{"formula": "solid solution of phosphorus in ruthenium at a temperature of 400 K", "xc": "ML-DFT (r2SCAN)", "ΔG_seg at grain boundaries [eV]": -1.43}
{"formula": "Cu2HgTiS4", "sg": "P-42m", "xc": "ML-hybrid DFT (HSE06)", "predicted bandgap [eV]": 1.98}